Machine-learning estimates, not calculations

Be on Hf's site next to a vacancy of O in monoclinic HfO2 was studied in estimated HSE06, where its binding energy at E_F = the conduction band's bottom equals -0.17 eV.
Within ML-estimated HSE06, Mn at an interstitial site and interstitial Mn side by side in c-Si is found to have a neutral-state association energy of 1.13 eV.